Estimates for ideal, clean interfaces

According to ML-r2SCAN+rVV10, P-6m2 NbN(10-10) on P6/mmm YbSi2(11-20) has a work per unit area to separate the interface into two free surfaces of 1.91 J/m². At the ML-r2SCAN+rVV10 level, Cmcm CaAg(010) on Pm-3m CoGa(110) shows a work per unit area to separate the interface into two free surfaces of 1.95 J/m². According to ML-r2SCAN+rVV10, monoclinic MoO2(010) with a cubic NiMnSb(111) overlayer has a work per unit area to separate the interface into two free surfaces of 2.17 J/m². At the ML-r2SCAN+rVV10 level, a Fe(110)/NaF(110) stack (remark: this method failed a lab check: a work of adhesion's change between two substrates) shows a reversible work per unit area to separate the interface into two free surfaces of 0.81 J/m².